# ML estimates (not simulated directly)

formula & symmetry & system & functional & remark & formation energy with Fermi level at valence band top (charge -1) [eV] \\
\hline
Li$_{4}$Sn$_{3}$S$_{8}$ & R$\bar{3}$m & Cl at the S position, in the growth that favours it most & ML-r2SCAN+rVV10 with HSE06 band edges & further charges may be stable & 3.18 \\
ZnGa$_{4}$As$_{4}$S & R3m & interstitial H, in the growth that favours it most & ML-r2SCAN with HSE06 band edges & further charges may be stable & 2.92 \\
thorium oxyselenide (ThOSe) & P4/nmm & Nb at the Th position, in the growth that favours it most & ML-r2SCAN with HSE06 band edges & further charges may be stable & 3.66 \\
Li$_{3}$ScHfO$_{5}$ & Cm & interstitial H, in the growth that favours it most & ML-r2SCAN with HSE06 band edges & further charges may be stable & 6.06 \\
AgIn$_{2}$GaS$_{4}$ & I$\bar{4}$ & vacancy on the In sublattice, in the growth that favours it most & ML-r2SCAN with HSE06 band edges & further charges may be stable & 2.65 \\
Zn2MoO4(TeO3) & P21 & Tm on Te's site, in the growth that favours it most & ML-r2SCAN with HSE06 band edges & further charges may be stable & 5.44 \\
AgScSe$_{2}$ & P$\bar{3}$m1 & N at the Se position, in the growth that favours it most & ML-r2SCAN with HSE06 band edges & further charges may be stable & 2.52 \\
Pb$_{2}$Ge$_{2}$Se$_{5}$ & P2$_{1}$/c & Sb at the Se position, in the growth that favours it most & ML-r2SCAN+rVV10 with HSE06 band edges & further charges may be stable & 1.62 \\